ML-r²SCAN+U gives PtSe2O5 (C2/c) an electron effective mass of 1.67 m_e.
ML-r²SCAN+rVV10 predicts that C12H8Cl2N4Cd (Pna21) has an electron effective mass of 5.8 m_e.
ML-r²SCAN+U+rVV10 gives RuCrCl6 (P31m) an electron effective mass of 10.7 m_e.
ML-DFT (r2SCAN) predicts that ScMgCrSe4 (Imma) has an electron effective mass of 0.79 m_e.
ML-DFT (r2SCAN) predicts that Y2CuScS5 (Cmc21) has an electron effective mass of 0.65 m_e.
ML-r²SCAN+rVV10 gives Sr2AuO3 (Cmcm) an electron effective mass of 1.11 m_e.
ML-DFT (r2SCAN) gives RbZr2Sb3O12 (R-3c) an electron effective mass of 0.52 m_e.
ML-r²SCAN+rVV10 gives InNF (C2/m) an electron effective mass of 0.64 m_e.
ML-DFT (r2SCAN) gives K4AgI5 (I4/m) an electron effective mass of 0.37 m_e.
ML-r²SCAN+rVV10 gives Ba8AsP3Br4 (R-3m) an electron effective mass of 0.48 m_e.
ML-DFT (r2SCAN) gives TlIrF7 (Pnma) an electron effective mass of 14.9 m_e.
ML-DFT (r2SCAN) gives K3La2V3O12 (C2/c) an electron effective mass of 6.9 m_e.